Neural-network predictions (not simulated directly)

When a P$\bar{6}$m2 WC(10$\bar{1}$1)/P2$_{1}$2$_{1}$2$_{1}$ GeF$_{2}$(101) Schottky contact is calculated with ML-r²SCAN+rVV10 with HSE06 band edges (remark: this method failed a lab check), the n-SBH is 2.33 eV.
We ran ML-r²SCAN on a learned potential's paths on interstitial Mg diffusion in MgAs$_{2}$ (P2$_{1}$/c, no. 14) (path: the easiest) and found that its diffusion barrier is 0.49 eV.
We ran ML-r²SCAN+rVV10 on amorphous Si42Al31Hf27 oxynitride with 47% N (remark: a learned potential made the glass) and found that its mass density (ρ) is 5.11 g/cc.
When In$_{36}$SbN$_{35}$ (P3m1, no. 156) is calculated with ML-r²SCANh, the E$_{form}$ is -0.09 eV per atom.